{"compound": "Sc4ZrZn5", "space_group": "P4/mmm", "method": "ML-DFT-r2SCAN", "predicted energy gap [eV]": 0.00}
{"compound": "Ag2BaSnSe4(001)/CeO2(110) heterojunction", "method": "ML-r2SCAN+rVV10 with HSE06 band edges", "valence band offset E_v(film) − E_v(substrate) [eV]": 2.42}
{"compound": "Os(0001) on top of YAlO3(100)", "method": "ML-r2SCAN+rVV10 with HSE06 band edges", "electron barrier height [eV]": 3.53}
{"compound": "Mn16Si12Ge3C", "space_group": "Pmmn", "method": "ML-DFT-r2SCAN", "K_0 [GPa]": 142}